# A fitted model's guesses for possibly hypothetical materials (not simulated directly)

At the ML-r²SCAN+U level, MnCo2CuF8 [P42/m] (remark: without LO-TO splitting) shows an ω_max(Γ) of 507 cm⁻¹.
At the ML-r²SCAN+rVV10 with HSE06 band edges level, SrNbO3(010) [Pnma]/Ho2O2Se(01-11) [P-3m1] (remark: this method failed a lab check; 4f levels left out) shows an electron Schottky barrier of 0.70 eV.
At the ML-r²SCAN with hybrid band edges level, amorphous Si2Lu2O7 on GaN (remark: a learned potential made the glass; this method failed a lab check) shows an electron tunneling barrier of 2.79 eV.
According to ML-r²SCAN with HSE06 band edges, substitutional Si on the P site in SnMg2GeP4 [I-4] (under the most favorable growth conditions for the defect) (remark: further charges may be stable) has a ΔHf (EF = E_VBM + Eg/2) of 2.29 eV.
According to ML-r²SCAN, the (110) surface of La3CSb [Pm-3m] has a WF of 2.33 eV.
According to ML-r²SCAN+rVV10 with HSE06 band edges, Fe4N(110) [Pm-3m]/AlGa3N4(010) [Cm] [wurtzite (11-20)] (remark: this method failed a lab check) has an electron Schottky barrier of 1.56 eV.
According to ML-r²SCAN, Ba3Te2O9 [P6_3/mmc] has a high-frequency dielectric constant ε∞ (r2SCAN) of 3.55.
According to ML-GGA-PBEsol, the (103) surface of Sc3Se2S [Immm] has a WF of 3.08 eV.